(1 0 1) orthorhombic Y6Ni2Ga surface (space group #71); ML-RPBE; E_ads of OH (RPBE): -2.37 eV
(1 1 4) tetragonal Co4Au5 surface (space group #139); an ML model of the study of adsorption in HSE06+D4 (starting from r²SCAN's structures); OH adsorption energy (HSE06+D4): 0.17 eV
(0 0 1) orthorhombic VNb3B4 surface (space group #25); an ML model of the study of adsorption in HSE06+D4 (starting from r²SCAN's structures); N adsorption energy (HSE06+D4): -2.85 eV
NbPd7 (space group I4/mmm), (114) surface; ML-DFT-r2SCAN; E_ads of CO (r2SCAN): -1.85 eV
(11-20) rhombohedral HgZnOTe surface (space group #160); an ML model of the study of adsorption in HSE06+D4 (starting from r²SCAN's structures); S adsorption energy (HSE06+D4): 0.13 eV
(1 0 0) cubic SrAgSb surface (space group #216); ML-RPBE; E_ads of OOH (RPBE): 2.78 eV
(1 1 1) cubic Hf surface (space group #225); ML-DFT-r2SCAN; E_ads of H2O (r2SCAN): -1.02 eV
ZnPdAu (space group Pnma), (001) surface; an ML model of the study of adsorption in HSE06+D4 (starting from r²SCAN's structures); OH adsorption energy (HSE06+D4): 0.41 eV
(1 0 0) cubic Sb3IrO surface (space group #221); an ML model of the study of adsorption in HSE06 (starting from r²SCAN+rVV10's structures); adsorption energy E_ads of CO calculated with the HSE06 hybrid functional: -1.16 eV
(1 1 0) tetragonal Zr4Cr surface (space group #139); ML-RPBE; E_ads of CO (RPBE): -2.93 eV
(1 0 0) orthorhombic SrBi2Te4 surface (space group #62); ML-RPBE; E_ads(Cl) from RPBE: -0.16 eV
(1 1 0) tetragonal Sn3As surface (space group #82); ML-RPBE; E_ads(H) from RPBE: 0.07 eV
(0 0 1) monoclinic Be2Ga2Te5 surface (space group #5); an ML model of the study of adsorption in HSE06 (starting from r²SCAN+rVV10's structures); adsorption energy E_ads of CO calculated with the HSE06 hybrid functional: -0.57 eV
ThMnCo4 (space group F-43m), (111) surface; ML-RPBE; E_ads(C) from RPBE: 1.50 eV
(0 0 1) tetragonal Sr2Ag3Ge surface (space group #119); ML-RPBE; E_ads(C) from RPBE: 3.57 eV
(0 1 0) monoclinic BaAl6GaPd6Au11 surface (space group #12); an ML model of the study of adsorption in HSE06 (starting from r²SCAN's structures); adsorption energy E_ads of CO calculated with the HSE06 hybrid functional: -0.70 eV
(10-12) trigonal Hf2CaC3 surface (space group #164); ML-DFT-r2SCAN; ΔE_H* (r2SCAN): -1.50 eV
(0 1 0) orthorhombic V3MoRh2 surface (space group #65); ML-DFT-r2SCAN; E_ads of CH3 (r2SCAN): -0.13 eV
(1 0 0) cubic Zr6RhGaN2 surface (space group #225); ML-DFT-r2SCAN; ΔE_H* (r2SCAN): -1.06 eV
(10-14) rhombohedral CaNi5Hg4 surface (space group #166); an ML model of the study of adsorption in HSE06+D4 (starting from r²SCAN's structures); O adsorption energy (HSE06+D4): -0.33 eV
MnHgB3Pd6Pt3 (space group I-4m2), (112) surface; ML-RPBE; E_ads(H) from RPBE: -0.32 eV
(1 1 0) cubic Mg2GaO4 surface (space group #227); ML-DFT-r2SCAN; ΔE_S* (r2SCAN): -0.70 eV
(0 0 1) tetragonal Al3Ga5Ge2As10 surface (space group #81); ML-RPBE; E_ads(C) from RPBE: 3.80 eV
Zr4C2As (space group Cmcm), (131) surface; ML-RPBE; E_ads(N) from RPBE: -2.40 eV